Predictions of a model fitted to DFT for real and hypothetical materials (not first-principles results).

1. P6/mmm TaB2(0001) on Cmcm V2B3(111): ML-r2SCAN+rVV10 (remark: this method failed a lab check) interface separation energy 5.38 J m-2
2. SrHg (110) [Pm-3m]/CaNb2O4 (100) [Pbcm]: ML-r2SCAN+rVV10 (remark: this method failed a lab check) interface separation energy 1.30 J m-2
3. AlNbO4 (001) [C2/m]/ScCl3 (0001) [R-3]: ML-r2SCAN+rVV10 (remark: this method failed a lab check) interface separation energy 0.25 J m-2
4. GaS (0001) [P6_3/mmc]/AgAlS2 (101) [I-42d]: ML-r2SCAN+rVV10 (remark: this method failed a lab check) interface separation energy 0.22 J m-2
5. Y2C (0001) [R-3m]/InP (100) [F-43m]: ML-r2SCAN+rVV10 (remark: this method failed a lab check) interface separation energy 2.81 J m-2
6. HfMo2 (100) [Fd-3m]/MgAl2O4 (111) [Fd-3m]: ML-r2SCAN+rVV10 (remark: this method failed a lab check) interface separation energy 3.64 J m-2
7. In (101) [I4/mmm]/BaGeO3 (001) [P2_12_12_1]: ML-r2SCAN+rVV10 (remark: this method failed a lab check) interface separation energy 0.51 J m-2
8. AlInAs2 (100) [P-4m2] [zincblende (110)]/BaNiO3 (11-20) [P6_3/mmc]: ML-r2SCAN+rVV10 (remark: this method failed a lab check) interface separation energy 1.76 J m-2
9. Y2C (10-14) [R-3m]/Ag (111) [Fm-3m]: ML-r2SCAN+rVV10 (remark: this method failed a lab check) interface separation energy 1.90 J m-2
10. RbF (100) [Fm-3m]/Nb3Al2C (100) [P4_132]: ML-r2SCAN+rVV10 (remark: this method failed a lab check) interface separation energy 1.02 J m-2
11. TeO2 (110) [P4_12_12]/Cu (100) [Fm-3m], lattice match 4: ML-r2SCAN+rVV10 (remark: this method failed a lab check) interface separation energy 1.12 J m-2
12. R-3m KNdS2(10-14) on F-43m ZnSe(110): ML-r2SCAN+rVV10 (remark: this method failed a lab check) interface separation energy 0.52 J m-2
13. Mo3Te4 (10-11) [R-3]/InSiTe3 (0001) [P-31m]: ML-r2SCAN+rVV10 (remark: this method failed a lab check) interface separation energy 0.29 J m-2
14. P2/c ScTaO4(110) on I-42d AgAlS2(101): ML-r2SCAN+rVV10 (remark: this method failed a lab check) interface separation energy 1.11 J m-2
15. BaTiO3 (100) [Amm2]/Ga2O3 (100) [C2/m]: ML-r2SCAN+rVV10 (remark: this method failed a lab check) interface separation energy 1.88 J m-2
16. C2/m TiO(001) on Pnma TaVO5(100): ML-r2SCAN+rVV10 (remark: this method failed a lab check) interface separation energy 2.07 J m-2
17. Ti3B4 (001) [Immm]/Ta3N5 (001) [Cmcm]: ML-r2SCAN+rVV10 (remark: this method failed a lab check) interface separation energy 3.51 J m-2
18. LaCd (100) [Pm-3m]/AlP (100) [F-43m], lattice match 2: ML-r2SCAN+rVV10 (remark: this method failed a lab check) interface separation energy 2.70 J m-2
19. Y2MoO6 (010) [C2/c]/SrF2 (111) [Fm-3m]: ML-r2SCAN+rVV10 (remark: this method failed a lab check) interface separation energy 1.08 J m-2
20. NiSi2 (110) [Fm-3m]/LaAlO3 (11-20) [R-3c], lattice match 2: ML-r2SCAN+rVV10 (remark: this method failed a lab check) interface separation energy 1.32 J m-2
21. Ta5N6 (0001) [P6_3/mcm]/YPt3 (100) [Pm-3m]: ML-r2SCAN+rVV10 (remark: this method failed a lab check) interface separation energy 3.84 J m-2
22. Al (110) [Fm-3m]/SrZn (110) [Pm-3m]: ML-r2SCAN+rVV10 (remark: this method failed a lab check) interface separation energy 1.63 J m-2
23. P42/nmc ZrO2(001) on Fm-3m CaF2(111): ML-r2SCAN+rVV10 (remark: this method failed a lab check) interface separation energy 1.28 J m-2
24. Y3Al5O12 (110) [Ia-3d]/YOF (0001) [R-3m]: ML-r2SCAN+rVV10 (remark: this method failed a lab check) interface separation energy 1.34 J m-2